Calculated results with some random noise added

monoclinic hafnium oxide in P2₁/c, No. 14, Si_Hf-Sr_Hf complex; approximate hybrid DFT (HSE06) (remark: the host may rearrange around Si_Hf–Sr_Hf(0); the host may rearrange around Sr_Hf(0)); E_bind (energy cost of separating the pair) for neutral defects 1.72 eV